ML-r2SCAN predicts that a neutral phosphorus-site vacancy in CoNbP in Pnma (P-rich limit) has a change in total magnetization of -2.1 μB.

ML-r2SCAN predicts that Ir₂Sn₄Fe₃ZnHf₁₂ in I-4m2 has a degree of spin polarization of the current of 9 %.

ML-HSE06 gives NH₄LiSO₄ (lithium ammonium sulfate) in Pna2₁ a predicted spin-orbit-corrected direct band-gap energy of 7.2 eV.

ML-r²SCAN+rVV10 predicts that orthorhombic ZnCl₂(100) deposited on trigonal ZrSe₂(0001) has an interfacial dipole of 0.8 eV.